The following values are all machine-learning estimates of the named functional's results, rather than calculations or measurements. Some random noise has been added.

Evaluating the relaxed work of separation for In2O3(110) (bixbyite structure) covered first with N at 12.4 atoms per nm² and then with Rh(001) (remark: this method failed a lab check: a work of adhesion's change between two substrates) with ML-estimated r2SCAN+rVV10 gives 0.6 J/m2.
The relaxed adhesion energy (work per area to split the interface, minimized over which surface keeps the impurity) obtained with ML-estimated r2SCAN+rVV10 for Sr-terminated SrHfO3(010) (orthorhombic perovskite type) coated with Mo(110), with O at 2/3 monolayer coverage at the boundary (remark: this method failed a lab check: a work of adhesion's change between two substrates) is 1.2 J/m2.
The relaxed film-substrate work of separation obtained with ML-estimated DFT-r2SCAN for the Sn(100)/TiSi2(001) (C49 structure) interface after the addition of 5.3 Cl atoms per square nanometre (remark: not checked against measurements) is about 0.28 J/m2.
If you need the work of separation after relaxation for Sb(0001) on Hf-terminated HfB2(0001) (aluminium diboride type) with an amount of Cl equivalent to 0.71 ML between them (remark: not checked against measurements), ML-estimated DFT-r2SCAN gives 0.6 J/m2.
The film-substrate work of separation (including relaxation, with the impurity remaining on the surface where it is more stable) obtained with ML-estimated r2SCAN+rVV10 for Bi(0001) bonded to B-terminated ZrB2(0001) (aluminium diboride type) with 2.14 ML of O in between (remark: this method has passed no lab check, and failed one on pairs that react) is about 0.5 J/m2.
The entry for the Zn(0001)/TaB(111) (CrB type) junction incorporating B at a coverage of 3/4 ML (remark: this method has passed no lab check, and failed one on pairs that react) records the ML-estimated r2SCAN+rVV10 relaxed work of separation (impurity left on the energetically preferred surface) as 1.7 J/m2.
Here the impurity-modified work of separation for Zn(0001) on Ta2C(01-12) (anti-CdI2 type) with Cl at an areal density of 11.0 nm^-2 trapped beneath the film (remark: this method has passed no lab check, and failed one on pairs that react) is given by ML-estimated r2SCAN+rVV10 as about 0.30 J/m2.
[ML-estimated DFT-r2SCAN] The relaxed work of adhesion for LiF(110) (rock salt type) coated with Nb(110), with F at a dose of 7.5e14 cm^-2 at the boundary (remark: not checked against measurements) is 0.8 J/m2.
In the case of the interface between Sb(0001) and MoO2(010) (tugarinovite type) containing an amount of S equivalent to 2.14 ML (remark: not checked against measurements), the relaxed separation work from ML-estimated DFT-r2SCAN is 0.2 J/m2.
In the ML-estimated DFT-r2SCAN description of IrO2(100) (rutile type) covered first with O at 11.8 atoms per nm² and then with Pt(001) (remark: not checked against measurements), the relaxed separation work (lower of the values for leaving the impurity on the film or on the substrate) is about 1.74 J/m2.
Modelling Al3Sc(111) on B-terminated VB2(0001) (aluminium diboride type) with F at 6.1 atoms per nm² trapped beneath the film (remark: not checked against measurements) with ML-estimated DFT-r2SCAN, one finds that the work of adhesion (energy per area to part the interface into relaxed surfaces, leaving the impurity where the energy is lower) is about 2.08 J/m2.
When the Li(110)/Nb-terminated NbB2(0001) (aluminium diboride type) junction incorporating S at a dose of 1.3e15 cm^-2 (remark: not checked against measurements) is treated with ML-estimated DFT-r2SCAN, the work of separation after relaxation is 2.2 J/m2.
With exchange and correlation described by ML-estimated DFT-r2SCAN, the relaxed adhesion energy (work per area to split the interface, minimized over which surface keeps the impurity) for Pd(111) on BaO(001) (rock salt type) with 8.0e14 B atoms per square centimetre between them (remark: not checked against measurements) is about 2.7 J/m2.
For the relaxed film-substrate work of separation of an interface holding 4.5e14 B atoms per square centimetre between RuAl(110) and Sr-terminated SrHfO3(101) (orthorhombic perovskite type) (remark: not checked against measurements), ML-estimated DFT-r2SCAN yields about 1.6 J/m2.
Based on ML-estimated r2SCAN+rVV10, the relaxed work of separation (cost per unit area of detaching the film, with the impurity on the more favourable face) for W(110) on Ta-terminated TaN(10-12) (tungsten carbide structure) with S at a coverage of 1/3 ML trapped beneath the film (remark: this method has passed no lab check, and failed one on pairs that react) is estimated at 3.34 J/m2.
The predicted relaxed work of adhesion for YOF(0001) (rhombohedral oxyfluoride type) coated with Cu(001), with B at 2.7 atoms per nm² at the boundary (remark: this method failed a lab check: a work of adhesion's change between two substrates), using ML-estimated r2SCAN+rVV10, is 0.50 J/m2.
Result for an overlayer of Pt(111) on VN(001) (rock salt type) with 9.8 atoms of Ti per square nanometre at the buried interface (remark: not checked against measurements), ML-estimated DFT-r2SCAN level, work of adhesion (energy per area to part the interface into relaxed surfaces, leaving the impurity where the energy is lower): 2.05 J/m2.
